glassy HfO2–ZrO2 (87 mol% HfO2, 13 mol% ZrO2); ML-r2SCAN with HSE06's shift (remark: a learned potential made the glass; this method failed a lab check); predicted optical gap E_opt from Tauc extrapolation: 5.4 eV
largely disordered Pb3Al on amorphous ZrO2 with 4.5 O/nm² between them; ML-r2SCAN (remark: a learned potential made the glass; this method failed a lab check); EWF: 4.2 eV
orthorhombic Ta2O5 (110) surface (space group #65); ML-r2SCAN; specific surface energy: 0.7 J/m^2
cubic Sc2MgSe4 (111) surface (space group #227), from the bulk band edges; ML-HSE06; valence band maximum below the vacuum level: 5.6 eV
Pm-3m Ni3Si(100) on P4/nmm SnO(001); ML-r2SCAN+rVV10 with HSE06 band edges (remark: this method failed a lab check); Schottky barrier Φ_n: -0.1 eV
crystalline Mo3HfC4/a-Al2O3; ML-r2SCAN (remark: a learned potential made the glass; this method failed a lab check); EWF: 4.1 eV
Ba2ZnHfS5 (space group Cmc21), (010) surface, from the bulk band edges; ML-r2SCAN; valence band maximum below the vacuum level: 6.3 eV
monoclinic FrLi5(BO3)2 (10-1) surface (space group #15), from the bulk band edges; ML-r2SCAN; valence band maximum below the vacuum level: 4.3 eV